Calculated results with some random noise added

4H-SiC, C_i-C_i complex by approximate HSE06 → binding energy of the complex formed via C_i(0) + C_i(0) → C_i–C_i(0) 4.99 eV
monoclinic HfO2, interstitial Li and the N_O substitutional defect on neighbouring sites by approximate HSE06 → defect-pair binding energy for N_O(+2) + Li_i(+1) → N_O–Li_i(+3) -0.46 eV
Hf0.5Zr0.5O2 in hafnia's polar orthorhombic form, with Hf and Zr in alternate (001) planes, complex of substitutional Ta on the Hf site and one O atom in an interstitial position at nearest-neighbour separation by approximate HSE06 (remark: the host may rearrange around Ta_Hf–O_i(+3); the host may rearrange around O_i(+2)) → binding energy (positive if they attract) (Fermi level at the host's own trapped hole's level) -0.39 eV
diamond cubic Si (space group Fd-3m), Ge on Si's site next to Te on Si's site by approximate HSE06 → binding energy (positive if they attract) (Ge_Si(0) + Te_Si(0) → Ge_Si–Te_Si(0)) 0.17 eV
hexagonal GaN, Cd on Ga's site next to Mg on Ga's site by approximate HSE06 → defect-pair binding energy for Cd_Ga(0) + Mg_Ga(-1) → Cd_Ga–Mg_Ga(-1) 0.35 eV
α-Al2O3, Ca_Al-V_Al pair by approximate HSE06 (remark: Ca_Al–v_Al(-1) can rearrange into a lower defect; Ca_Al–v_Al can rearrange into a lower defect; v_Al can rearrange into a lower defect) → fixed-charge binding energy for Ca_Al(-1) + v_Al(0) → Ca_Al–v_Al(-1) 0.85 eV